Estimates, from a fitted model

# ML-estimated E_g [electron volts]; ML-estimated formation enthalpy [eV/atom]; ML-estimated static dielectric constant; ML-estimated bulk modulus B [GPa]; ML-estimated rigidity [gigapascals]
NaInS$_{1.26}$Se$_{0.74}$ is 2.66 -1.05 14.6 46 26
K3HSe is 3.53 -0.92 8.2 19 12
GdISe is 2.96 -1.90 10.7 26 14
thallium tin oxide (Tl$_{4}$SnO$_{4}$) is 2.09 -1.02 16.3 26 12
indium vanadium selenide (InV$_{4}$Se$_{8}$) is 0.18 -0.83 16.6 79 34
Br$_{3}$FeN$_{4}$Se$_{4}$ is 2.26 0.09 7.1 15 7.6
KSmMgSe3 is 2.80 -1.80 11.2 31 18
nickel hafnium zirconium oxide (Ni$_{2}$Hf$_{0.9}$Zr$_{0.1}$O$_{4}$) is 3.48 -2.32 12.9 190 80
In$_{1.98}$Sb$_{0.02}$S$_{3}$ is 2.21 -0.72 19.6 55 21
Mn1.96Rh0.04O3 is 1.55 -1.98 15.2 170 62
rhodium iridium iodide (Rh$_{0.9}$Ir$_{0.1}$I$_{3}$) (C2/m) is 1.10 -0.32 7.3 20 11
samarium silver telluride (SmAgTe$_{2}$) is 1.11 -1.06 18.5 45 22
Al$_{2}$BaSe$_{4}$ is 4.19 -1.56 8.7 32 19
magnesium calcium selenide (Mg$_{0.6}$Ca$_{0.4}$Se) is 3.98 -1.82 12.8 55 36
H$_{6}$MgO$_{7}$Se is 5.65 -1.32 5.8 36 20
CuS$_{7}$Se$_{2}$Ta is 1.43 -0.43 9.1 21 13
gallium copper selenide (Ga$_{1.8}$Cu$_{0.2}$Se$_{2.65}$) is 1.93 -0.75 10.6 44 23
cadmium phosphide (CdP) (Pbca) is 1.04 -0.17 20.3 66 31
Yb2Zn3Cd3Ge6As14 is 0.76 -0.33 17.0 66 30
LuNb$_{2}$Se$_{4}$ is 0.45 -1.32 16.7 80 44
Na1.96K0.04ZnBr4 is 5.05 -1.57 5.7 14 6.5
YbBr$_{0.94}$Cl$_{0.06}$O is 3.30 -3.06 11.3 47 27
AgAsSe$_{1.98}$S$_{0.02}$ is 1.25 -0.13 77 61 22
Ga$_{0.26}$In$_{0.74}$As$_{0.13}$Sb$_{0.87}$ is 0.25 -0.17 16.5 52 25